Crystal	Symmetry	Case	Method	Remark	Result
Y8Cr4InSi7Mo4C4	Aea2	-	ML-r²SCAN	-	enthalpy of formation -0.56 eV atom⁻¹
Mg3NbO4	Cmmm	-	ML-r²SCAN+U	-	hole effective mass 2.16 m_0
Pd deposited on Si(111), with interfacial Ca	-	-	ML-r²SCAN	-	interfacial energy -3.71 J/m2
Sn4As3 deposited on AlGaN2(000-1)	-	-	ML-r²SCAN	-	interfacial energy 1.73 J/m2
Ta4W5	I4/mmm	-	ML-r²SCAN	-	shear modulus G 98 GPa
amorphous B27Co14Fe38Hf21	-	-	ML-r²SCAN	a learned potential made the glass	E_form -0.15 eV atom⁻¹
P42/mnm TaO2(100) on F-43m ZnS(111)A	-	-	ML-r²SCAN+rVV10 with HSE06 band edges	this method failed a lab check	barrier height Φ_Bn 0.94 eV
Hf(0001) on Ti-ended TiB2(0001) (aluminium diboride structure)	-	-	ML-r²SCAN+rVV10	this method failed a lab check	interfacial cleavage energy 4.42 J/m2
amorphous Ge34Sb19Se28Si19	-	-	ML-r²SCAN+D3	a learned potential made the glass	E_form -0.04 eV atom⁻¹
BaZn2(PO4)2	P21/c	Li on Zn's site, in the growth that favours it most	ML-r²SCAN with HSE06 band edges	further charges may be stable	ΔH_f (E_F = E_VBM + E_g/2) 0.09 eV
Bi3O4F	P2_1/c	-	ML-r²SCAN	-	enthalpy of formation -1.50 eV atom⁻¹
KCuO2	C2/m	-	ML-r²SCAN	-	enthalpy of formation -1.10 eV atom⁻¹
RbScGeSe4	P2_1	-	ML-r²SCAN and r²SCAN+rVV10	-	electronic part of the relative permittivity (ε_el) 5.54
Cu2In2SiS6	Cc	-	ML-r²SCAN	-	static dielectric constant ε_0 11.8
TiMnIr2	Fm-3m	-	ML-r²SCAN, quasi-harmonic to first order	-	average linear CTE at 300 K (r2SCAN) 7.2 ppm/°C
WGe2 (tungsten digermanide)	I4/mmm	(1 1 0) slab	an ML model of the study of adsorption in HSE06+D4 (starting from r²SCAN's structures)	-	HSE06-D4 E_ad of N -1.06 eV